ML-r2SCAN+rVV10 gives a film of cubic YPt3 (100) on rhombohedral gallium oxide (0001) (remark: this method failed a lab check) a work of separation of 2.3 J/m².
ML-r2SCAN+rVV10 predicts that the (11-1) La2TaS6 surface (#14) has a work function of 5.7 eV.
ML-r2SCAN+U and HSE06 predicts that Ca2NiF6 (P42/mnm) has a static dielectric constant of 5.8.
ML-r2SCAN+U gives the (03-32) SmFeO3 surface (#150) (from the bulk band edges) (remark: 4f levels left out) an ionization energy of 6.2 eV.